{"compound": "Ni1 O5 Si2", "space_group": "No. 55", "method": "ML-r2SCAN meta-GGA", "remark": "without LO-TO splitting", "highest-frequency Γ mode without LO–TO splitting [cm⁻¹]": 993}